{"formula": "a-TaO₁.₅₂N₀.₆₅/Ga₂AsP", "xc": "ML-r2SCAN with hybrid band edges", "remark": "a learned potential made the glass; this method failed a lab check", "ΔE_c (Ta₁O₁.₅₂N₀.₆₅ relative to Ga₂AsP) [eV]": 0.28}
{"formula": "amorphous Zr0.7B0.3O1.13N0.48 on GaN", "xc": "ML-r2SCAN with hybrid band edges", "remark": "a learned potential made the glass; this method failed a lab check", "ΔE_c (Zr₀.₇B₀.₃O₁.₁₃N₀.₄₈ relative to GaN) [eV]": 1.12}
{"formula": "a-Ba₀.₆Be₀.₄O/GaN", "xc": "ML-r2SCAN with hybrid band edges", "remark": "a learned potential made the glass; this method failed a lab check", "ΔE_c (Ba₀.₆Be₀.₄O₁ relative to GaN) [eV]": 1.28}
{"formula": "a-Sr₀.₆Mg₀.₄O/4H-SiC", "xc": "ML-r2SCAN with hybrid band edges", "remark": "a learned potential made the glass; this method failed a lab check", "ΔE_c (Sr₀.₆Mg₀.₄O₁ relative to 4H-SiC) [eV]": -0.29}
{"formula": "a-Tm₀.₇P₀.₃O₁.₈/WSe₂ monolayer", "xc": "ML-r2SCAN with hybrid band edges", "remark": "a learned potential made the glass; this method failed a lab check; 4f levels left out", "ΔE_c (Tm₀.₇P₀.₃O₁.₈ relative to WSe₂) [eV]": 2.48}
{"formula": "a-Y₀.₆Er₀.₄O₁.₅/4H-SiC", "xc": "ML-r2SCAN with hybrid band edges", "remark": "a learned potential made the glass; this method failed a lab check; 4f levels left out", "ΔE_c (Y₀.₆Er₀.₄O₁.₅ relative to 4H-SiC) [eV]": -0.13}
{"formula": "a-Al₀.₆Mg₀.₄O₁.₃/MoTe₂ monolayer", "xc": "ML-r2SCAN with hybrid band edges", "remark": "a learned potential made the glass; this method failed a lab check", "ΔE_c (Al₀.₆Mg₀.₄O₁.₃ relative to MoTe₂) [eV]": 2.09}
{"formula": "a-Mg₀.₆Ta₀.₄O₁.₆/MoSe₂ monolayer", "xc": "ML-r2SCAN with hybrid band edges", "remark": "a learned potential made the glass; this method failed a lab check", "ΔE_c (Mg₀.₆Ta₀.₄O₁.₆ relative to MoSe₂) [eV]": 2.11}
{"formula": "amorphous Si0.8La0.2O1.9 on GaN", "xc": "ML-r2SCAN with hybrid band edges", "remark": "a learned potential made the glass; this method failed a lab check", "ΔE_c (Si₀.₈La₀.₂O₁.₉ relative to GaN) [eV]": 3.59}
{"formula": "amorphous Si1O1.22N0.52 on Ge", "xc": "ML-r2SCAN with hybrid band edges", "remark": "a learned potential made the glass; this method failed a lab check", "ΔE_c (Si₁O₁.₂₂N₀.₅₂ relative to Ge) [eV]": 3.77}
{"formula": "a-Y₀.₆Zr₀.₄O₁.₇/SiGe₃", "xc": "ML-r2SCAN with hybrid band edges", "remark": "a learned potential made the glass; this method failed a lab check", "ΔE_c (Y₀.₆Zr₀.₄O₁.₇ relative to SiGe₃) [eV]": 2.19}
{"formula": "a-Al₀.₇Ga₀.₃O₁.₅/GaN", "xc": "ML-r2SCAN with hybrid band edges", "remark": "a learned potential made the glass; this method failed a lab check", "ΔE_c (Al₀.₇Ga₀.₃O₁.₅ relative to GaN) [eV]": 1.74}
{"formula": "a-GaYO₃/GaN", "xc": "ML-r2SCAN with hybrid band edges", "remark": "a learned potential made the glass; this method failed a lab check", "ΔE_c (GaYO₃ relative to GaN) [eV]": 0.98}
{"formula": "a-HfSiO₄/GaSb", "xc": "ML-r2SCAN with hybrid band edges", "remark": "a learned potential made the glass; this method failed a lab check", "ΔE_c (HfSiO₄ relative to GaSb) [eV]": 3.03}
{"formula": "a-Ge₀.₉Dy₀.₁O₁.₉₅/GaN", "xc": "ML-r2SCAN with hybrid band edges", "remark": "a learned potential made the glass; this method failed a lab check; 4f levels left out", "ΔE_c (Ge₀.₉Dy₀.₁O₁.₉₅ relative to GaN) [eV]": 1.00}
{"formula": "a-Ca₀.₉Al₀.₁O₁.₀₅/GaSb", "xc": "ML-r2SCAN with hybrid band edges", "remark": "a learned potential made the glass; this method failed a lab check", "ΔE_c (Ca₀.₉Al₀.₁O₁.₀₅ relative to GaSb) [eV]": 1.80}
{"formula": "a-Al₀.₈Mg₀.₂O₁.₄/4H-SiC", "xc": "ML-r2SCAN with hybrid band edges", "remark": "a learned potential made the glass; this method failed a lab check", "ΔE_c (Al₀.₈Mg₀.₂O₁.₄ relative to 4H-SiC) [eV]": 0.84}
{"formula": "amorphous TaTbO4 on AlGaAs2", "xc": "ML-r2SCAN with hybrid band edges", "remark": "a learned potential made the glass; this method failed a lab check; 4f levels left out", "ΔE_c (TaTbO₄ relative to AlGaAs₂) [eV]": 0.94}
{"formula": "a-Al₀.₅Zn₀.₅O₀.₇₆N₀.₃₃/Si", "xc": "ML-r2SCAN with hybrid band edges", "remark": "a learned potential made the glass; this method failed a lab check", "ΔE_c (Al₀.₅Zn₀.₅O₀.₇₆N₀.₃₃ relative to Si) [eV]": 0.17}
{"formula": "a-Zr₀.₆Hf₀.₄O₂/WSe₂ monolayer", "xc": "ML-r2SCAN with hybrid band edges", "remark": "a learned potential made the glass; this method failed a lab check", "ΔE_c (Zr₀.₆Hf₀.₄O₂ relative to WSe₂) [eV]": 1.21}
{"formula": "amorphous Ge0.8Ba0.2O1.8 on 4H-SiC", "xc": "ML-r2SCAN with hybrid band edges", "remark": "a learned potential made the glass; this method failed a lab check", "ΔE_c (Ge₀.₈Ba₀.₂O₁.₈ relative to 4H-SiC) [eV]": 0.16}
{"formula": "amorphous Dy2O3 on GaN", "xc": "ML-r2SCAN with hybrid band edges", "remark": "a learned potential made the glass; this method failed a lab check; 4f levels left out", "ΔE_c (Dy₂O₃ relative to GaN) [eV]": 1.20}
{"formula": "a-Ca₀.₉Ir₀.₁O₁.₀₅/GaN", "xc": "ML-r2SCAN with hybrid band edges", "remark": "a learned potential made the glass; this method failed a lab check", "ΔE_c (Ca₀.₉Ir₀.₁O₁.₀₅ relative to GaN) [eV]": 0.95}
{"formula": "a-Zr₀.₈Nb₀.₂O₂.₁/SiGe₃", "xc": "ML-r2SCAN with hybrid band edges", "remark": "a learned potential made the glass; this method failed a lab check", "ΔE_c (Zr₀.₈Nb₀.₂O₂.₁ relative to SiGe₃) [eV]": 1.36}
{"formula": "amorphous Al0.8Sr0.2O1.02N0.25 on 4H-SiC", "xc": "ML-r2SCAN with hybrid band edges", "remark": "a learned potential made the glass; this method failed a lab check", "ΔE_c (Al₀.₈Sr₀.₂O₁.₀₂N₀.₂₅ relative to 4H-SiC) [eV]": 0.64}
{"formula": "a-Sc₂Ti₂O₇/GaAs", "xc": "ML-r2SCAN with hybrid band edges", "remark": "a learned potential made the glass; this method failed a lab check", "ΔE_c (Sc₂Ti₂O₇ relative to GaAs) [eV]": 1.06}
{"formula": "a-Pr₀.₇Ga₀.₃O₁.₅/4H-SiC", "xc": "ML-r2SCAN with hybrid band edges", "remark": "a learned potential made the glass; this method failed a lab check; 4f levels left out", "ΔE_c (Pr₀.₇Ga₀.₃O₁.₅ relative to 4H-SiC) [eV]": -0.02}
{"formula": "a-P₀.₆Hf₀.₄O₁.₄₆N₀.₁₆/4H-SiC", "xc": "ML-r2SCAN with hybrid band edges", "remark": "a learned potential made the glass; this method failed a lab check", "ΔE_c (P₀.₆Hf₀.₄O₁.₄₆N₀.₁₆ relative to 4H-SiC) [eV]": 2.46}
{"formula": "a-Hf₀.₉Sr₀.₁O₁.₉/Si", "xc": "ML-r2SCAN with hybrid band edges", "remark": "a learned potential made the glass; this method failed a lab check", "ΔE_c (Hf₀.₉Sr₀.₁O₁.₉ relative to Si) [eV]": 1.61}
{"formula": "amorphous Ta0.9Nb0.1O2.14N0.24 on GaN", "xc": "ML-r2SCAN with hybrid band edges", "remark": "a learned potential made the glass; this method failed a lab check", "ΔE_c (Ta₀.₉Nb₀.₁O₂.₁₄N₀.₂₄ relative to GaN) [eV]": 0.93}
{"formula": "a-Tm₀.₇Sr₀.₃O₁.₃₅/InAs", "xc": "ML-r2SCAN with hybrid band edges", "remark": "a learned potential made the glass; this method failed a lab check; 4f levels left out", "ΔE_c (Tm₀.₇Sr₀.₃O₁.₃₅ relative to InAs) [eV]": 3.06}
{"formula": "a-Hf₀.₉Al₀.₁O₁.₁₉N₀.₅₁/GaN", "xc": "ML-r2SCAN with hybrid band edges", "remark": "a learned potential made the glass; this method failed a lab check", "ΔE_c (Hf₀.₉Al₀.₁O₁.₁₉N₀.₅₁ relative to GaN) [eV]": 1.17}